Predictions of a model fitted to DFT for real and hypothetical materials (not calculations):

ML-r2SCAN with HSE06's shift gives amorphous Se-Sb-Ag (24 at.% Sb and 4 at.% Ag, balance Se) (remark: a learned potential made the glass; this method failed a lab check) an estimated Tauc band gap of 1.11 eV.
ML-r2SCAN+rVV10 predicts that LuAuSc₂O₆ [Cmmm, no. 65] has a formation energy of -2.95 eV/atom.